ML-DFT (r2SCAN) gives the v_Sb^0 defect in BaCu2Sb2 (P4/nmm) (Sb-rich growth conditions) a formation energy E_f of 1.03 eV.
ML-DFT (r2SCAN) predicts that a neutral Hf vacancy in HfBeBi (P4/nmm) (Hf-rich) has a formation energy E_f of 1.92 eV.
ML-r²SCAN+rVV10 gives the v_Ag^0 defect in K2Y3Ag3Te3Se6 (I212121) (Ag-rich growth conditions) a formation energy E_f of 0.45 eV.
ML-DFT (r2SCAN) gives the v_N^0 defect in Zr6ON2 (Pnnm) (N-rich growth conditions) a formation energy E_f of 3.99 eV.
ML-DFT (r2SCAN) predicts that the v_Pd^0 defect in NdPdSn (Pnma) (Pd-rich growth conditions) has a formation energy E_f of 1.95 eV.
ML-DFT (r2SCAN) predicts that the v_O^0 defect in CsRu2O6 (P-31m) (O-rich growth conditions) has a formation energy E_f of 1.69 eV.
ML-r²SCAN+rVV10 gives the v_Hg^0 defect in MgHgSe2 (R3m) (Hg-rich growth conditions) a formation energy E_f of 2.28 eV.
ML-DFT (r2SCAN) gives the v_O^0 defect in yttrium orthosilicate (C2/c) (O-rich growth conditions) a formation energy E_f of 6.10 eV.
ML-DFT (r2SCAN) gives the v_Al^0 defect in Hf12Ti2Nb3Al10Sn (Cmmm) (Al-rich growth conditions) a formation energy E_f of 2.78 eV.
ML-r²SCAN+U predicts that a neutral O vacancy in KNiOs2O8 (C2/m) (O-rich) has a formation energy E_f of 2.48 eV.
ML-r²SCAN+rVV10 predicts that the v_Sn^0 defect in HfSnTe3 (Pnma) (Sn-rich growth conditions) has a formation energy E_f of 1.30 eV.
ML-r²SCAN+rVV10 gives the v_S^0 defect in RbScP2S6 (P-31c) (S-rich growth conditions) a formation energy E_f of 1.46 eV.
ML-DFT (r2SCAN) predicts that the v_N^0 defect in Lu3N2 (Immm) (N-rich growth conditions) has a formation energy E_f of 4.60 eV.
ML-DFT (r2SCAN) gives the v_W^0 defect in W3Mo3B4 (Amm2) (W-rich growth conditions) a formation energy E_f of 1.02 eV.
ML-r²SCAN+rVV10 predicts that a neutral S vacancy in ZnGaAsS (R3m) (S-rich) has a formation energy E_f of 4.00 eV.
ML-DFT (r2SCAN) predicts that the v_Mn^0 defect in MnCo2Y4 (P4/mmm) (Mn-rich growth conditions) has a formation energy E_f of 0.63 eV.